Approximate values from a learned model.

| Compound | Space group | Functional | Elastic shear modulus [GPa] |
|---|---|---|---|
| Gd6AlSe2 | P-62m | ML-r2SCAN meta-GGA | 31.1 |
| monoclinic In₃AsSe₃ | Cm | ML-r2SCAN+rVV10 | 16.5 |